Neither calculated nor measured, every value below is a machine-learned model's estimate of what the named method would find. Some random noise has been added.

The value we adopt for the estimated r2SCAN meta-GGA segregation energy (final minus initial energy as the dopant leaves the semiconductor interior for the best interface site) of interstitial palladium at the interface that germanium (111) forms with Zr2Rh (remark: an idealized interface) is -1.9 eV.
Checked the estimated r2SCAN meta-GGA work of separation (relaxed, with the impurity staying on whichever surface gives the lower energy) for PdCoO2 (01-12) coated with osmium (0001), with carbon at an areal density of 4.4 nm^-2 at the boundary (remark: not checked against measurements) and got 1.7 J/m2.
For one chromium atom in an interstitial position located at the germanium (100)/molybdenum (bcc) boundary (remark: an idealized interface), the segregation energy (negative when the best interface site is more stable than a site inside the semiconductor) expected from estimated r2SCAN meta-GGA is -1.81 eV.
In the case of the N_Si substitutional defect located at the silicon (111)/YRh (relaxed from COD 2310893) boundary (remark: an idealized interface), the minimum segregation energy (interface minus semiconductor interior, at the most favourable site) from estimated r2SCAN meta-GGA is -2.62 eV.
With the estimated r2SCAN meta-GGA functional, the interface segregation energy (lowest-energy interface site minus semiconductor bulk site) for one sulfur atom in place of a host Ge atom at an interface site in the PrYO3/germanium (100) stack (remark: an idealized interface; a learned potential made the glass) works out to about -3.2 eV.
For the interface segregation energy (referenced to the dopant inside the semiconductor, negative if the best interface site attracts it) of a single silver interstitial at the junction of cobalt disilicide and silicon (110) (remark: an idealized interface), estimated r2SCAN meta-GGA yields -1.54 eV.
The estimated r2SCAN meta-GGA data give the interfacial segregation energy for boron on the Ge sublattice in the interfacial region of Ru2Si (Co2Si type)/germanium (110) (remark: an idealized interface) as -0.5 eV.
In estimated r2SCAN meta-GGA, the work of separation (relaxed separated slabs minus the joined interface, per unit area, with the impurity on its preferred side) associated with nickel monoaluminide (110) bonded to WSi-terminated pentatungsten trisilicide (110) with an amount of magnesium equivalent to 0.25 ML in between (remark: not checked against measurements) is 1.5 J/m2.
[estimated HSE06 hybrid DFT] The pair binding energy for neutral defects (> 0 is attractive) for a vacancy of Si next to Ag on N's site in Si2N2O (Cmc21) is 7.0 eV.
Estimated r2SCAN meta-GGA puts the interfacial dopant segregation energy for nitrogen on a host lattice site placed at the chromium (bcc)-on-silicon (111) interface (remark: an idealized interface) at -1.6 eV.
For the palladium (111)/Zr-terminated zirconium diboride (0001) boundary decorated with boron impurities at 4.9e14 cm⁻² (remark: not checked against measurements), estimated r2SCAN meta-GGA gives the relaxed work of separation (cost per unit area of detaching the film, with the impurity on the more favourable face) as 4.5 J/m2.
The predicted binding energy (positive if they attract) (between neutral defects) for the As_Si–N_i complex in zinc-blende SiGe (F-43m, ordered mixed crystal), using estimated HSE06 hybrid DFT, is 0.9 eV.
